Formula & Symmetry & Case & Functional & Remark & Charge-state transition level (+1/0) referenced to the VBM [eV] \\
\hline
SrAg2P4O12 & P4/nbm, #125 & Ag_Sr center & ML-HSE06 & further charges may be stable & 0.01 \\
InGaAs2 & I-42d & Si on Ga's site & ML-HSE06 & further charges may be stable & 0.85 \\
Mg3MoN4 & Pmn21 & Te on N's site & ML-HSE06 & further charges may be stable & 3.25 \\
ordered Mg0.5Cd0.5O & Cm, #8 & substitutional vanadium on the Mg site & ML-DD-RSH-CAM & further charges may be stable & 3.57 \\
Te & P3_121, #152 & H_i center & ML-DD-RSH-CAM & further charges may be stable & 0.50 \\
SrZnS2 & P-4m2, #115 & S_Zn center & ML-r2SCAN with HSE06 band edges & further charges may be stable & 0.63 \\
alpha-CaF2 & - & O_F center & ML-r2SCAN with HSE06 band edges & further charges may be stable & 1.89 \\
C14H17N3O5 & P-1, #2 & O_i center & ML-HSE06 & further charges may be stable & 0.49 \\
Ge4Se9 & Pca2_1, #29 & F_Se center & ML-HSE06 & further charges may be stable & 1.10 \\
RbDyO2 & R-3m, #166 & Mn_Dy center & ML-r2SCAN with HSE06 band edges & further charges may be stable; 4f levels left out & 2.13 \\
GeSe2 & Fdd2, #43 & Cl_Se center & ML-r2SCAN+rVV10 with HSE06 band edges & further charges may be stable & 1.39 \\
ordered ZnCu2Sn0.5Ge0.5S4 & Iba2, #45 & V_Ge center & ML-DD-RSH-CAM & further charges may be stable & 0.78 \\
Bi2(SeO3)3 & P2_1/c, #14 & F_O center & ML-r2SCAN with HSE06 band edges & further charges may be stable & 2.46 \\
AgGeVO5 & Cm, #8 & Mn_V center & ML-HSE06 & further charges may be stable & 0.02 \\
HgGa4As4S & R3m & Ga vacancy & ML-HSE06 & further charges may be stable & 0.33 \\
CaC2O4 & Pmna, #53 & I_O center & ML-HSE06 & further charges may be stable & 2.88 \\
Ca3PbS4 & R-3m, #166 & S_Pb center & ML-DD-RSH-CAM & further charges may be stable & 0.54 \\
SiC & P3m1, #156 & Sb_C center & ML-HSE06 & further charges may be stable & 2.61 \\
SiSe2 & P2_1/c, #14 & N_Si center & ML-HSE06 & further charges may be stable & 0.92 \\
AgGaSe2 & I-42d, #122 & P_Se center & ML-r2SCAN+rVV10 with HSE06 band edges & further charges may be stable & 0.01 \\
Pt5In2S6 & P2_1/c, #14 & V_Pt center & ML-r2SCAN+rVV10 with HSE06 band edges & further charges may be stable & 0.23 \\
BaZnAs2O7 & P-1, #2 & O_i center & ML-HSE06 & further charges may be stable & 1.46 \\
RaSrZn2O2S2 & P3m1, #156 & Ce_Sr center & ML-DD-RSH-CAM & further charges may be stable & 4.08 \\
YNbO4 & P2/c, #13 & Nb_i center & ML-HSE06 & further charges may be stable & 3.87 \\
V2ZnHg7Mo7O34 & P2_1/c, #14 & v_O center & ML-HSE06 & further charges may be stable & 2.86 \\
Bi2O3 & Pccn & Zr on Bi's site & ML-r2SCAN with HSE06 band edges & further charges may be stable & 3.17 \\
TiSn7O16 & Immm, #71 & H_i center & ML-DD-RSH-CAM & further charges may be stable & 3.79 \\
P4ON6 & Pnnm, #58 & C_O center & ML-DD-RSH-CAM & further charges may be stable & 1.30 \\
ordered Ba0.5Sr0.5Ni2V2O8 & I-4c2, #120 & v_O center & ML-DD-RSH-CAM & further charges may be stable & 4.52 \\
Ni2V2O7 & C2/c & F on O's site & ML-HSE06 & further charges may be stable & 1.97 \\
Ga2Te2Se & Imm2, #44 & Se_i center & ML-r2SCAN with HSE06 band edges & further charges may be stable & 0.28 \\
ordered Sn0.75Si0.25O2 & Immm, #71 & Si_i center & ML-HSE06 & further charges may be stable & 3.16 \\